Properties predicted by machine learning for known or invented materials (not calculations):

ML-r²SCAN predicts that largely disordered Ru3Sr on amorphous HfO2 with 7 O/nm² between them (remark: a learned potential made the glass; this method failed a lab check) has an effective work function of 3.89 eV.
ML-r²SCAN gives the amorphous hafnium oxide/W3Sn interface (remark: a learned potential made the glass; this method failed a lab check) an effective work function of 4.24 eV.